* monoclinic Ta5BeS5 in C2/m: ML-r2SCAN elastic modulus c11 179 GPa
* tetragonal V2Pt3 in I4/mmm: ML-r2SCAN elastic modulus c11 457 GPa
* hexagonal AlFe6Si6 in P6/mmm: ML-r2SCAN elastic modulus c11 337 GPa
* tetragonal CuPdZn2 in P4/mmm: ML-r2SCAN elastic modulus c11 175 GPa